Machine-learning estimates, not calculations

ML-estimated r2SCAN+rVV10 predicts that the cubic Ni3Ge(111)/rhombohedral MgTiO3(0001) interface (remark: this method failed a lab check: work of separation) has a work of separation of 0.81 J/m².
ML-estimated r2SCAN+rVV10 gives the C15 LuIr2(111)/hexagonal MoTe2(0001) interface (remark: this method failed a lab check: work of separation) a work of separation of 1.43 J/m².
ML-estimated r2SCAN+rVV10 predicts that the zircon-type GdVO4(100)/orthorhombic Ba2ZnAs2(010) interface has a work of separation of 0.83 J/m².
ML-estimated r2SCAN+rVV10 gives the trigonal Pr2O2S(0001)/rhombohedral BaSnF6(11-20) interface a work of separation of 0.77 J/m².